Estimated by a model fitted to DFT

surrogate r2SCAN+rVV10 gives the hexagonal Be(0001)/B2 HoRh(111) interface a work of separation of 3.2 J m⁻².
surrogate r2SCAN+rVV10 gives P-62m Pd2Si(10-10) on F-43m BeSe(111)A (remark: this method failed a lab check: work of separation) a work of separation of 1.2 J m⁻².
surrogate r2SCAN+rVV10 gives Pnnm PtGe2(010) on I-42d AgGaTe2(101) (remark: this method failed a lab check: work of separation) a work of separation of 1 J m⁻².
surrogate r2SCAN+rVV10 predicts that Fm-3m Rh(100) on R-3m RbYS2(0001) (remark: this method failed a lab check: work of separation) has a work of separation of 0.4 J m⁻².
surrogate r2SCAN+rVV10 gives P63/mmc Co(0001) on P63/mmc MnBi(10-10) a work of separation of 2.4 J m⁻².
surrogate r2SCAN+rVV10 predicts that the bcc Nb(111)/hexagonal Mo2GaC(0001) interface has a work of separation of 4.8 J m⁻².
surrogate r2SCAN+rVV10 gives the orthorhombic VB(010)/trigonal SrZn2As2(10-11) interface (remark: this method failed a lab check: work of separation) a work of separation of 2.2 J m⁻².
surrogate r2SCAN+rVV10 gives Fm-3m TiC(100) on Fd-3m LaPt2(100) a work of separation of 2.3 J m⁻².
surrogate r2SCAN+rVV10 gives the monoclinic ZrTe3(001)/cubic Ir(110) interface a work of separation of 2.2 J m⁻².
surrogate r2SCAN+rVV10 gives Sc(0001) on MoN(0001) (δ-MoN structure) (remark: this method has passed no lab check, and failed one on pairs that react) a work of separation of 5.3 J m⁻².
surrogate r2SCAN+rVV10 predicts that the orthorhombic RuB2(001)/orthorhombic FeAl3Si2(110) interface has a work of separation of 3.7 J m⁻².
surrogate r2SCAN+rVV10 gives P-43m Cu3TaTe4(100) on I-42m Cu2CdGeTe4(001) a work of separation of 0.8 J m⁻².